amorphous silicon magnesium tantalum oxide (Mg/(Si+Mg+Ta) = 0.3, Ta/(Si+Mg+Ta) = 0.2); ML-r2SCAN meta-GGA (remark: a learned potential made the glass); predicted Eg (with band tails) 3.99 eV
HgCd2Te2Se (Cmc21), substitutional Tm on the Cd site; ML-r2SCAN+rVV10 with HSE06 band edges (remark: further charges may be stable; 4f levels left out); (1+/0) charge transition level above the VBM 0.98 eV